Surrogate-model predictions

crystal & space group & case & method & remark & result \\
\hline
β-Si3N4 & P63/m & vacancy of Si next to interstitial Na & ML-HSE & - & binding energy (positive if they attract) (v_Si(-2) + Na_i(+1) → v_Si–Na_i(-1)) 3.03 eV \\
monoclinic HfO$_2$ & - & ($\mathrm{Mg_{Hf}}$ + $\mathrm{Lu_{Hf}}$) complex & ML-HSE & - & binding energy (positive if they attract) (Fermi level at the host's own trapped hole's level) 0.64 eV \\
monoclinic ZrO$_2$ & - & ($\mathrm{N_{O}}$ + $\mathrm{Cd_{Zr}}$) complex & surrogate HSE & - & binding energy (positive if they attract) (Cd_Zr(-2) + N_O(-1) → Cd_Zr–N_O(-3)) -0.43 eV \\
zincblende InP & - & ($\mathrm{Cr_{i}}$ + $\mathrm{Ga_{In}}$) complex & surrogate HSE & - & binding energy (positive if they attract) (Ga_In(0) + Cr_i(+1) → Ga_In–Cr_i(+1)) 0.15 eV \\
InGaZnO$_4$ & P2/m & complex formed by the vanadium interstitial and a N-for-O substitution, ordered alloy & ML-HSE & - & binding energy (positive if they attract) (N_O(0) + vanadium_i(+2) → N_O–vanadium_i(+2)) 1.56 eV \\
SiC & P63mc & vanadium migration by the vacancy mechanism, 4H, on C's site, paired with a vacancy of C, charge +2 & ML-r²SCAN & - & migration barrier 5.39 eV \\
alpha-Al2O3 & R-3c & Ta on Al's site next to interstitial vanadium (V, which isn't a vacancy) & surrogate HSE & - & binding energy (positive if they attract) (Ta_Al(0) + vanadium_i(+1) → Ta_Al–vanadium_i(+1)) 1.57 eV \\
diamond cubic Si & - & ($\mathrm{Li_{i}}$ + $\mathrm{Pd_{Si}}$) complex & ML-predicted HSE & shallow levels aren't counted & transition level above valence band (+1/0) 0.49 eV \\